Estimated by a model fitted to DFT

Crystal, Theory, Work of interfacial separation [J/m²]
Im-3m Li(110) on Pm-3m Ni3Ge(100), ML-r2SCAN+rVV10, 2.54
ScNiSb(100)/RbCaF3(100), ML-r2SCAN+rVV10, 1